Values estimated by a neural network for possibly hypothetical materials

| crystal | symmetry | case | theory | remark | result |
|---|---|---|---|---|---|
| melt-quenched amorphous Ga-Te-Ge (28 at.% Te and 13 at.% Ge, balance Ga) | - | - | ML-r²SCAN+rVV10 | a learned potential made the glass | density 5.46 g/cc |
| triclinic Si10H10F2N2S3 | No. 2 | - | ML-r²SCAN+rVV10 | - | hole mass 2.84 m_0 |
| Y2CdCu4Rh6 | R-3m | (10-14) surface | an ML model of the study of adsorption in HSE06 (starting from r²SCAN+rVV10's structures) | - | hybrid-DFT (HSE06) adsorption energy for *H -0.93 eV |
| bcc wolfram | - | dilute Sn solute | ML-r2SCAN | - | ΔH_sol (elemental solute reference) 1.84 eV |